Surrogate-model predictions

According to surrogate r2SCAN+rVV10, Ti(0001) bonded to Bi2O3(010) (remark: this method failed a lab check: a work of adhesion's change between two substrates) has a work of separation of 3.6 J/m².

At the surrogate r2SCAN+rVV10 level, F-43m GaAs(111)B covered by P63/mmc Ti2GaC(0001) (remark: this method failed a lab check: work of separation) shows a work of separation of 3.7 J/m².

According to surrogate r2SCAN+rVV10, Pna21 MgGeN2(010) covered by Fm-3m NaCl(110) has a work of separation of 0.7 J/m².

According to surrogate r2SCAN+rVV10, F-43m InAs(100) covered by Pm-3m MgPd(110) (remark: this method failed a lab check: work of separation) has a work of separation of 1.8 J/m².